* Hf2Cd3O7 in No. 139, (100) surface plane, from the bulk band edges: ML-HSE E_vac − E_VBM 6.45 eV
* GaAuSiO5 in No. 62, (100) surface plane, from the bulk band edges: ML-HSE E_vac − E_VBM 8.82 eV
* NpCa2Rb3S6 in No. 12, (100) surface plane, from the bulk band edges: ML-HSE E_vac − E_VBM 4.39 eV
* ordered AlIn0.5Ga0.5Te3 in No. 41, (010) surface plane, from the bulk band edges: ML-r²SCAN E_vac − E_VBM 5.38 eV
* TlFr2SiF7 in P4/mbm, (210) surface, from the bulk band edges: ML-r²SCAN E_vac − E_VBM 6.16 eV
* ordered KIn0.5Ga0.5S2 in No. 15, (310) surface plane, from the bulk band edges: ML-r2SCAN+rVV10 E_vac − E_VBM 5.40 eV
* PaMgLiS4 in No. 74, (121) surface plane, from the bulk band edges: ML-r²SCAN E_vac − E_VBM 6.37 eV
* GdOSe in No. 139, (103) surface plane, from the bulk band edges: ML-HSE E_vac − E_VBM 5.04 eV
* Na2BiSbSe4 in Cm, (010) surface, from the bulk band edges: ML-HSE E_vac − E_VBM 5.15 eV
* RuSr2F8 in No. 12, (010) surface plane, from the bulk band edges: ML-HSE E_vac − E_VBM 7.73 eV
* LiHSO4 in P21/c, (010) surface, from the bulk band edges: ML-r²SCAN E_vac − E_VBM 8.15 eV
* V3AgO8 in No. 11, (100) surface plane, from the bulk band edges: ML-r²SCAN E_vac − E_VBM 6.66 eV